| Compound | Symmetry | Theory | Double refraction at long wavelengths |
|---|---|---|---|
| PtFe₂F₈ | P-1 | ML-r2SCAN+rVV10 shifted to the HSE06 gap | 0.19 |
| CsCuC2 | P4/mmm | ML-r2SCAN shifted to the HSE06 gap+SOC | 0.6 |
| Tl₃ScLu₂Se₆ | C2/m | ML-r2SCAN+rVV10 shifted to the HSE06 gap | 0.09 |
| RbLi2Sb | Pmmn | ML-r2SCAN+rVV10 shifted to the HSE06 gap | 0.10 |